crystal & space group & system & method & valence band maximum below the vacuum level [eV] \\
\hline
Cs2IrO3(TeO3) & P213 & (100) surface & ML-DFT-r2SCAN & 4.2 \\
(11-20) rhombohedral AlBe2MgCuO5 surface & R3m & - & ML-DFT-r2SCAN & 3.9 \\
ordered In$_{1.5}$Al$_{0.5}$S$_3$(001) slab & No. 141 & - & ML-DFT-r2SCAN & 6.2 \\
ordered KTa$_{0.75}$Nb$_{0.25}$O$_3$(10-11) slab & No. 166 & - & ML-DFT-r2SCAN & 5.3 \\
BaSrHfS4 & I4mm & (110) surface & ML-DFT-r2SCAN & 5.9 \\
Na5PS4Br2 & Amm2 & (102) surface & ML-DFT-r2SCAN & 5.3 \\
TaAc$_2$NaO$_6$(10-1) slab & No. 14 & - & ML-DFT-r2SCAN & 5.3 \\
Ga$_6$Al$_5$B$_3$N$_{14}$(010) slab & No. 60 & - & ML-DFT-r2SCAN & 5.6 \\
mercuric iodide(010) slab & No. 72 & - & ML-r²SCAN+rVV10 & 6.5 \\
SnAgNaS$_3$(010) slab & No. 9 & - & ML-r²SCAN+rVV10 & 5.7 \\
Bi$_2$Te$_2$Se(0001) slab & No. 166 & - & ML-r²SCAN+rVV10 & 5.5 \\
AlVBiAs3O12 & Pmn21 & (101) surface & ML-DFT-r2SCAN & 6.0 \\
Sr3Ca2Sn2N6 & C2/m & (11-2) surface & ML-DFT-r2SCAN & 3.2 \\
ZnIrCsH$_6$(0001) slab & No. 149 & - & ML-DFT-r2SCAN & 3.3 \\
ZnBAl2SiN5 & P21 & (10-2) surface & ML-DFT-r2SCAN & 5.4 \\
In$_2$K$_6$NHS$_5$(110) slab & No. 1 & - & ML-r²SCAN+rVV10 & 4.0 \\